# Predictions of a model fitted to DFT for known or invented materials (not calculations)

Calculations on RhFeRu4Ga2 [P4/mmm] with ML-r2SCAN yield an elastic stiffness constant C66 of 83.8 GPa.